This document contains no calculations or measurements, only machine-learned estimates of what each named method would give. Some random noise has been added.

What does ML-predicted r²SCAN give for the film-substrate work of separation (including relaxation, with the impurity remaining on the surface where it is more stable) of the Al(111)/antifluorite-structured Li2O(111) interface with a sheet density of 3.2e14 carbon atoms per cm² (remark: not checked against measurements)? about 0.42 J m-2.
Within ML-predicted r2SCAN+rVV10, the relaxed separation work (lower of the values for leaving the impurity on the film or on the substrate) for a layer of NiAl(110) on a substrate of N-ended TaN(11-21) (ε-TaN type) with an amount of aluminum equivalent to 0.42 ML sandwiched between them (remark: this method has passed no lab check, and failed one on pairs that react) comes to about 2.7 J m-2.
If you need the film-substrate work of separation (including relaxation, with the impurity remaining on the surface where it is more stable) for a film of Ir(111) on Al2O3(01-12) (corundum type) with 2.1 oxygen atoms per square nanometre at the interface (remark: not checked against measurements), ML-predicted r²SCAN gives about 0.7 J m-2.
What does ML-predicted r²SCAN give for the work of separation of a film of Zn(0001) on CrB-structured NbB(111) with carbon impurities at 7.3e14 cm⁻² at the interface (remark: not checked against measurements)? about 1.18 J m-2.
This section concerns rock salt-structured MgO(110) covered first with 1.2e15 chlorine atoms per square centimetre and then with K(110) (remark: this method failed a lab check: a work of adhesion's change between two substrates), whose work of separation (relaxed, with the impurity staying on whichever surface gives the lower energy) in ML-predicted r2SCAN+rVV10 is about 0.3 J m-2.
Note on Rh(111) on Hf-ended orthorhombic perovskite-structured SrHfO3(101) with 3.0e14 boron atoms per square centimetre where the two meet (remark: this method failed a lab check: a work of adhesion's change between two substrates): relaxed interfacial work of separation with ML-predicted r2SCAN+rVV10 is 2.0 J m-2.
